Surrogate-model predictions

- LuIr2(111) with a TiAl3(001) overlayer: ML-estimated r2SCAN+rVV10 work per unit area to separate the interface into two free surfaces 4.6 J/m2
- Pm-3m YbPd(110) on P6/mmm SrPd5(0001): ML-estimated r2SCAN+rVV10 work per unit area to separate the interface into two free surfaces 3.36 J/m2